{"formula": "monoclinic SrGeO3(11-1) deposited on orthorhombic GeSe(100)", "xc": "ML-r2SCAN+rVV10", "remark": "this method failed a lab check", "interfacial work of separation [J/m2]": 0.41}
{"formula": "amorphous S53As40Si7", "xc": "ML-r2SCAN+D3", "remark": "a learned potential made the glass", "predicted band gap excluding tail states [eV]": 2.09}
{"formula": "orthorhombic Ba3SnS4", "sg": "Pmm2", "xc": "ML-r2SCAN+rVV10", "electron band mass [m0]": 0.39}
{"formula": "Fm-3m Ag(100) on Cmcm InVO4(011)", "xc": "ML-r2SCAN+rVV10 with HSE06 band edges", "remark": "this method failed a lab check", "electron Schottky barrier [eV]": 1.27}
{"formula": "Cs2KAlH6", "sg": "Fm-3m", "xc": "ML-DFT-HSE06", "predicted VBM–CBM gap [eV]": 3.66}
{"formula": "amorphous Ta85Pb15 oxide", "xc": "ML-DFT-r2SCAN", "remark": "a learned potential made the glass", "static relative permittivity": 20.0}
{"formula": "Pmmn Cu3Al(001) on R-3m RbDyO2(0001)", "xc": "ML-r2SCAN+rVV10 with HSE06 band edges", "remark": "this method failed a lab check; 4f levels left out", "electron Schottky barrier [eV]": 4.36}
{"formula": "orthorhombic Sc4AlN2", "sg": "Cmcm", "xc": "ML-DFT-r2SCAN", "electron-phonon resistivity at 300 K [μΩ-cm]": 42.3}
{"formula": "Ti(0001) on Bi2O3(010) (bismite structure)", "xc": "ML-r2SCAN+rVV10 with HSE06 band edges", "electron Schottky barrier [eV]": 1.11}
{"formula": "orthorhombic ordered Rb0.5Li0.5YO2(010) slab", "sg": "Cmcm", "xc": "ML-r2SCAN+U+rVV10", "ionization potential (IP) [eV]": 3.09}
{"formula": "amorphous S49Ge39Ga12", "xc": "an ML model of a learned potential", "density ρ [g/cm³]": 3.63}
{"formula": "rhombohedral LuZr2TaPbC3(10-11) slab", "sg": "R-3m", "xc": "ML-DFT-r2SCAN", "work function [eV]": 3.44}
{"formula": "hexagonal CuNbO2", "sg": "P6_3/mmc", "case": "temp. 300 K", "xc": "ML-DFT-r2SCAN", "lattice thermal conductivity without isotope scattering [W/(m K)]": 39}
{"formula": "orthorhombic Hf3H2N9Cl3", "sg": "Pbcm", "xc": "ML-r2SCAN+rVV10", "predicted VBM–CBM gap [eV]": 2.81}
{"formula": "I4/mmm La2BiO2(101) on Fd-3m Bi2Ru2O7(111)", "xc": "ML-r2SCAN+rVV10", "remark": "this method failed a lab check", "interfacial work of separation [J/m2]": 1.88}
{"formula": "1L-WSi2N4/TiSe2 interface", "xc": "ML-r2SCAN+rVV10 with HSE06 band edges", "remark": "this method failed a lab check", "electron Schottky barrier [eV]": 2.32}
{"formula": "orthorhombic Ta4Si3", "sg": "Fmmm", "xc": "ML-DFT-r2SCAN", "rigidity modulus [GPa]": 117}
{"formula": "monoclinic LiAlGe2P4", "sg": "Pc", "xc": "ML-DFT-r2SCAN", "E_f [eV atom⁻¹]": -0.36}
{"formula": "LaPdO2", "sg": "P4/mmm", "case": "(111) surface", "xc": "ML-DFT-r2SCAN", "work function [eV]": 3.64}
{"formula": "amorphous Hf0.96Zr0.04O2", "xc": "ML-r2SCAN+rVV10", "remark": "a learned potential made the glass", "formation energy [eV atom⁻¹]": -3.73}
{"formula": "amorphous Ge77Mg23 oxide", "xc": "an ML model of a learned potential", "density ρ [g/cm³]": 3.39}
{"formula": "monoclinic Rb2In2SnO6", "sg": "C2/m", "xc": "ML-DFT-r2SCAN", "bulk modulus B0 [GPa]": 80}
{"formula": "monoclinic PbCuF5", "sg": "C2/c", "xc": "ML-DFT-HSE06", "predicted VBM–CBM gap [eV]": 1.14}
{"formula": "amorphous Al37W35Hf28 oxide", "xc": "ML-r2SCAN+rVV10", "remark": "a learned potential made the glass", "Young's modulus E [GPa]": 78}